A fitted model's guesses (not first-principles results)

We ran ML-r2SCAN meta-GGA on Y6GeTe5 (#164) and found that its resistivity ρ at 300 K is 37 μΩ cm. We ran ML-r2SCAN meta-GGA on Th3Mg3Be2Si8Ge2 (#43) and found that its resistivity ρ at 300 K is 46 μΩ cm. When YNiBeB (Amm2) is calculated with ML-r2SCAN meta-GGA, the resistivity ρ at 300 K is 32 μΩ cm. We ran ML-GGA-PBEsol on Mg5AgIn6 (#71) and found that its resistivity ρ at 300 K is 8 μΩ cm.